Approximate values: calculated results with some random noise added.

As for ferroelectric orthorhombic ZrO2(110) on orthorhombic BaZnF4(010), the conduction band step from the substrate to the film with approximate r²SCAN+rVV10 with HSE06 band edges comes out at about 0.69 eV.
Density functional theory with approximate r²SCAN puts the E_form(vacancy) for migration of the Al_Rh–V_Rh pair in rhodium (Fm-3m, fcc) at 1.48 eV.
Applied to migration of the In_W–V_W pair in tungsten (Im-3m, bcc), approximate r²SCAN gives the binding energy of the solute-vacancy pair (positive when bound) as about 0.83 eV.
We report the approximate r²SCAN max. E_TS over solute jumps for migration of the Sn_Rh–V_Rh pair in rhodium (Fm-3m, fcc) as 1.4 eV.
With the approximate r²SCAN functional, the donor level (0/+1) above E_v for S_Si-C_Si in diamond cubic silicon works out to 0.52 eV.
Using approximate HSE06 + spin-orbit coupling, we find that the conduction band step from the first layer to the second layer for GaSb/In0.1875Ga0.8125P0.25Sb0.75 on GaSb(001) is about -0.26 eV.
Evaluating the metastable acceptor level (-1/0) above E_v for C on O's site next to Zr on Hf's site in HfO2 (Pca21) with approximate PBE0 gives 3.36 eV.
We report the approximate r²SCAN lowest obtained energy ΔE_min at 5.67 Å defect spacing and charge -1, measured from the closest-pair configuration for In on Ga's site next to Mg on Ga's site in zinc-blende GaAs (F-43m) as -0.08 eV.
As for Bi in place of As or P at the interface of In0.5Ga0.5P on GaAs(001) (1.56×10¹⁴ per cm²), the E(As site, bulk GaAs) − E(main interface site) with approximate r²SCAN comes out at -0.02 eV.
The table lists the approximate r²SCAN (Ansatz, on VASP's structure) change in electron Schottky barrier height for As replacing Si in atomic plane 2 of the interface between amorphous Ti0.50Si0.50 and Si (site 7, coordinated to 2 Ti and 4 Si, wide sample 1) as about 0.00 eV.
Evaluating the barrier height Φ_Bp for the IrO2(110)/monolayer HfS2 junction (remark: this method failed a lab check: a barrier's change between two contacts, against spectra) with approximate r²SCAN+rVV10 with HSE06 band edges gives about 0.87 eV.
For the pair binding energy for neutral pair from neutral constituents (positive = bound) for S_P-N_P in zinc-blende gallium phosphide, the approximate HSE06 value is about 0.59 eV.
With approximate HSE06 + spin-orbit coupling, the change in electron Schottky barrier height for C for Si in plane 1 (site 3, with 3 Co and 2 Si as neighbours) at a contact of amorphous Co0.50Si0.50 on Si, sample 4 is 0.19 eV.
With the approximate HSE06 functional, the acceptor level (-1/0) above E_v for H_i-V_N in zinc-blende boron nitride (remark: v_N–H_i(-1) can rearrange into a lower defect; v_N–H_i can rearrange into a lower defect) works out to 5.26 eV.
For reference, the approximate HSE06 metastable double donor level (+1/+2) below E_c for Si vacancy in HfSiO4 (I41/amd) (remark: v_Si(+2) can rearrange into a lower defect; the host may rearrange around v_Si(+2); v_Si can rearrange into a lower defect) is about 6.56 eV.
The grain boundary segregation energy per defect obtained with approximate r²SCAN for a Σ13(134) Mo grain boundary with O at interstitial site 3, O substituted at the loose site and a vacancy at the tight site is -1.72 eV.
Next is AlOCl/W0.75Mo0.25S2 bilayer, where approximate r²SCAN+rVV10 with HSE06 band edges puts the conduction band step from the bottom layer to the top layer at 2.4 eV.
